Estimated by a model fitted to DFT

TaSe3 (001) [P21/m] on top of MgCu2 (110) [Fd-3m] / ML-r²SCAN+rVV10 / work of separation 1.64 J/m²
Pm-3m CoGa(110) on R-3 MnTiO3(10-14) / ML-r²SCAN+rVV10 (remark: this method failed a lab check: work of separation) / work of separation 0.98 J/m²
VIr3 (100) [Pm-3m] on top of Ni3P (100) [I-4] / ML-r²SCAN+rVV10 / work of separation 4.76 J/m²
Ti2AlN (0001) [P63/mmc] on top of TaO2 (100) [P42/mnm] / ML-r²SCAN+rVV10 / work of separation 4.39 J/m²
HfN (110) with a Sb (0001) overlayer / ML-r²SCAN+rVV10 (remark: this method has passed no lab check, and failed one on pairs that react) / work of separation 1.55 J/m²
LaMg3 (110) [Fm-3m] on top of HfMo2 (100) [Fd-3m] / ML-r²SCAN+rVV10 / work of separation 2.85 J/m²
Mo2C (101) with a Ti (0001) overlayer / ML-r²SCAN+rVV10 (remark: this method has passed no lab check, and failed one on pairs that react) / work of separation 5.15 J/m²
Pt2Si (100) [I4/mmm] on top of BaTiO3 (100) [P4mm] / ML-r²SCAN+rVV10 (remark: this method failed a lab check: work of separation) / work of separation 1.31 J/m²